Neural-network predictions for known or invented materials (not simulated directly)

With ML-DFT-HSE06, we obtain for Sb on Sn's site in Sr2SnS4 [Ama2] (remark: further charges may be stable) a (0/+) CTL above the VBM of 2.33 eV.

Calculations on a substitutional La impurity at the Ca site in CaGa4S7 [Pmn21, No. 31] with ML-DFT-HSE06 (remark: further charges may be stable) yield a (0/+) CTL above the VBM of 3.22 eV.

With ML-DFT-HSE06, we obtain for interstitial As in AlAs [F-43m] (remark: further charges may be stable) a (0/+) CTL above the VBM of 0.91 eV.

Calculations on a substitutional vanadium impurity at the Mg site in MgHg2CdTe4 [I-42m, No. 121] with ML-r2SCAN+rVV10 with HSE06 band edges (remark: further charges may be stable) yield a (0/+) CTL above the VBM of 0.81 eV.

Calculations on a substitutional Cl impurity at the O site in Ba2ZrO4 [I4/mmm, No. 139] with ML-r2SCAN with HSE06 band edges (remark: further charges may be stable) yield a (0/+) CTL above the VBM of 4.62 eV.

With ML-DFT-HSE06, we obtain for a substitutional H impurity at the O site in double perovskite Ba2TmNbO6 (remark: further charges may be stable; 4f levels left out) a (0/+) CTL above the VBM of 3.98 eV.

Calculations on a Lu interstitial in Na3LuI6 [C2, No. 5] with ML-DFT-HSE06 (remark: further charges may be stable) yield a (0/+) CTL above the VBM of 3.70 eV.

Calculations on interstitial H in AgBO2 [I-42d] with ML-DFT-HSE06 (remark: further charges may be stable) yield a (0/+) CTL above the VBM of 2.64 eV.

Calculations on a substitutional F impurity at the O site in (H3O)LiSO4 [Pna21, No. 33] with ML-DFT-HSE06 (remark: further charges may be stable) yield a (0/+) CTL above the VBM of 4.38 eV.

With ML-r2SCAN with HSE06 band edges, we obtain for an O interstitial in MgHf2O5 [Cmcm, No. 63] (remark: further charges may be stable) a (0/+) CTL above the VBM of 0.88 eV.

Calculations on P vacancy in SrSi7P10 [P1] with ML-DD-RSH-CAM (remark: further charges may be stable) yield a (0/+) CTL above the VBM of 0.97 eV.

With ML-DFT-HSE06, we obtain for a substitutional Zr impurity at the In site in Ag47InS24 [Amm2, No. 38] (remark: further charges may be stable) a (0/+) CTL above the VBM of 1.27 eV.

With ML-DFT-HSE06, we obtain for a substitutional Zr impurity at the Y site in LaY7O12 [C2/c, No. 15] (remark: further charges may be stable) a (0/+) CTL above the VBM of 4.94 eV.

With ML-r2SCAN with HSE06 band edges, we obtain for C on O's site in Bi2GaAlO6 [P21/c] (remark: further charges may be stable) a (0/+) CTL above the VBM of 1.65 eV.

With ML-DFT-HSE06, we obtain for a substitutional Pm impurity at the Cd site in ordered CdTe0.5Se0.5 [I-42d, No. 122] (remark: further charges may be stable; 4f levels left out) a (0/+) CTL above the VBM of 1.48 eV.

Calculations on a substitutional Sm impurity at the Zn site in Zn2Sn2As3P [C2, No. 5] with ML-r2SCAN+rVV10 with HSE06 band edges (remark: further charges may be stable; 4f levels left out) yield a (0/+) CTL above the VBM of 0.96 eV.